Neural-network predictions for real and hypothetical materials.

When PdZn2Al6 [P-62m] is calculated with ML-DFT-r2SCAN, the interband ε2 (5 eV) is 3.33.
We ran ML-DFT-r2SCAN on Co2Al5 [P63/mmc] and found that its interband ε2 (5 eV) is 12.5.